Compound & Symmetry & Functional & VB spin-splitting coefficient α [eV Å] \\
\hline
monoclinic RbGeSbS₃ & P2₁/m & ML-r2SCAN + spin-orbit coupling & 0.0000 \\
SrZr2WO8 & Cmmm & ML-r2SCAN + spin-orbit coupling & 0.0000 \\
tetragonal LaAgSbF & P4/nmm & ML-r2SCAN + spin-orbit coupling & 0.0000 \\
tetragonal lanthanum yttrium magnesium oxide (LaYMgO₄) & P4₁22 & ML-r2SCAN + spin-orbit coupling & 0.0940 \\